formula, symmetry, case, theory, formation enthalpy [eV]
MgSiF6 (magnesium fluosilicate), "Pn-3, no. 201", "neutral Mg-site vacancy, Mg-rich conditions", ML-r²SCAN, 14.32
Mg2TeSe, Cm, "neutral Te vacancy, Te-rich", ML-r²SCAN+rVV10, 3.87
Li6ScMg6AlP8, "F-43m, no. 216", "neutral Sc-site vacancy, Sc-rich conditions", ML-r²SCAN, 5.94
CeBiOS2, "R-3m, no. 166", "neutral Ce-site vacancy, Ce-rich conditions", ML-r²SCAN, 6.34
Pd-Hf-Cu compound Pd2HfCu, "P4/mmm, no. 123", "neutral Cu-site vacancy, Cu-rich conditions", ML-r²SCAN, 0.87
zirconium rhenium phosphide Zr2Re7P14, "C2221, no. 20", "neutral P-site vacancy, P-rich conditions", ML-r²SCAN, 2.23
tin cobalt oxide Sn8Co8O23, "I4mm, no. 107", "neutral O-site vacancy, O-rich conditions", ML-r²SCAN+U, 3.53
CaSi(PO4)2, "C2/c, no. 15", "neutral P-site vacancy, P-rich conditions", ML-r²SCAN, 12.24
AgScGeS4, I-4, "neutral Ag vacancy, Ag-rich", ML-r²SCAN, 1.57
terbium niobium oxide Tb3NbO7, "Cmcm, no. 63", "neutral O-site vacancy, O-rich conditions", ML-r²SCAN, 5.88
lanthanum magnesium nitride La5Mg3N7, "P63/mmc, no. 194", "neutral N-site vacancy, N-rich conditions", ML-r²SCAN, 2.48
Be5Si2N6, "Pmm2, no. 25", "neutral Be-site vacancy, Be-rich conditions", ML-r²SCAN, 5.21
Ta-Cr-Ni compound TaCrNi6, "Pmm2, no. 25", "neutral Ni-site vacancy, Ni-rich conditions", ML-r²SCAN, 1.53
strontium manganese tantalum oxide Sr3MnTa2O9, "P-3m1, no. 164", "neutral O-site vacancy, O-rich conditions", ML-r²SCAN, 6.33
D8m pentatungsten trisilicide, -, "neutral W-site vacancy, W-rich conditions", ML-r²SCAN, 0.55
YTe (yttrium monotelluride), "R3m, no. 160", "neutral Y-site vacancy, Y-rich conditions", ML-r²SCAN+rVV10, 1.00
W3SiN5, "P-3, no. 147", "neutral N-site vacancy, N-rich conditions", ML-r²SCAN, 2.44
V3CP, "Pnma, no. 62", "neutral C-site vacancy, C-rich conditions", ML-r²SCAN, 1.37
MgPbTeO6, "P-31c, no. 163", "neutral Mg-site vacancy, Mg-rich conditions", ML-r²SCAN, 10.43
Sc-Ti-Au compound Sc5TiAu6, "Immm, no. 71", "neutral Sc-site vacancy, Sc-rich conditions", ML-r²SCAN, 1.88
sodium gold oxide Na4Au5O10, "Ama2, no. 40", "neutral Na-site vacancy, Na-rich conditions", ML-r²SCAN+U, 4.18
WCrSi4, C2/m, "neutral Cr vacancy, Cr-rich", ML-r²SCAN, 2.79
filled beta-Mn-type Mo3Pd2N, -, "neutral N-site vacancy, N-rich conditions", ML-r²SCAN, 2.66
Mn-Pt-Zn compound MnPtZn2, "Pmmn, no. 59", "neutral Zn-site vacancy, Zn-rich conditions", ML-r²SCAN, 1.12
CuAl2Sn2O7I2, "Pnma, no. 62", "neutral Sn-site vacancy, Sn-rich conditions", ML-r²SCAN, 6.74
BaMnGe2S6, "C2/c, no. 15", "neutral S-site vacancy, S-rich conditions", ML-r²SCAN, 1.33
Li-Cd-Al compound Li2CdAl, "Pmma, no. 51", "neutral Al-site vacancy, Al-rich conditions", ML-r²SCAN, 0.96
TlYHf2N2, P63/mmc, "neutral N vacancy, N-rich", ML-LDA, 4.58
Ca3Zn2As2Te2, "R-3m, no. 166", "neutral Te-site vacancy, Te-rich conditions", ML-r²SCAN+rVV10, 4.35
Ti-Ni-Pt compound TiNiPt2, "I4/mmm, no. 139", "neutral Ni-site vacancy, Ni-rich conditions", ML-r²SCAN, 1.25
Li-Pr-Rh compound LiPr2Rh2, "Immm, no. 71", "neutral Rh-site vacancy, Rh-rich conditions", ML-PBEsol, 1.47
K3Sc2SbTe6, "C2/m, no. 12", "neutral Te-site vacancy, Te-rich conditions", ML-r²SCAN+rVV10, 2.73